# Surrogate-model predictions for known or invented materials (not calculations)

The (010) surface plane of orthorhombic Tl2MoO2F4 (#40) was studied in ML-r2SCAN, where its VBM depth below vacuum equals 6.89 eV.
A neutral Ir vacancy defect in rhombohedral AuIrS2 (#166) (iridium-rich environment) was studied in ML-r2SCAN+rVV10, where its defect formation enthalpy ΔHf equals 3.12 eV.
orthorhombic Cs3Tb3Te4S2 (#69) was studied in ML-r2SCAN+rVV10 (remark: 4f levels left out), where its predicted band gap Eg equals 1.31 eV.
Within ML-r2SCAN, the (11-2) surface plane of monoclinic Na4P2Se9 (#15) is found to have a surface formation energy of 0.18 J/m².
a film of Pt3Mg on amorphous HfO2 was studied in ML-r2SCAN (remark: a learned potential made the glass), where its unrelaxed work of separation equals 2.36 J/m².
the Mo(110)/single-layer antimonene junction was studied in ML-r2SCAN+rVV10 with HSE06 band edges (remark: this method failed a lab check), where its electron barrier height equals 0.83 eV.
Within ML-r2SCAN and r2SCAN+rVV10, monoclinic SbS4 (#15) is found to have a static dielectric constant of 10.2.
bilayer CuC2NH2Br was studied in ML-r2SCAN+rVV10 (remark: this method failed a lab check), where its work of separation W_sep equals 0.269 J/m².
Within ML-r2SCAN+rVV10, the (100) surface plane of monoclinic K3CeBi2Se6 (#12) is found to have a surface formation energy of 0.45 J/m².
An O vacancy defect in rhombohedral BaSrNd2O5 (#166) (growth conditions giving the lowest defect formation energy) was studied in ML-r2SCAN with HSE06 band edges (remark: further charges may be stable), where its defect formation enthalpy with the Fermi energy at midgap equals -1.50 eV.
Within ML-r2SCAN, Y2SiO5 (Cmcm) is found to have a static dielectric constant of 10.8.
Within an ML model of the study of a defect (r2SCAN, against HSE06's band edges), P replacing S in orthorhombic Pr2ZrS5 (#62) (remark: further charges may be stable) is found to have a ΔEf of the defect at midgap under optimal growth conditions for its formation of 1.22 eV.
Within ML-HSE06, triclinic YHoGe2O7 (#1) (remark: 4f levels left out) is found to have a predicted band gap Eg of 5.55 eV.
Within ML-r2SCAN, orthorhombic Ba3Al (#63) is found to have a ΔEf of -0.08 eV/atom.
Within ML-r2SCAN+U, cubic MnRu2Br6Cl3 (#230) (temp. 300 K) is found to have a lattice thermal conductivity κl in the absence of isotopic disorder of 0.96 W m-1 K-1.
Mg and Ni on each other's sites in La2MgNi5 (Cmcm) (charge: 0) was studied in ML-r2SCAN, where its energy cost of swapping two nearby atoms equals 0.48 eV.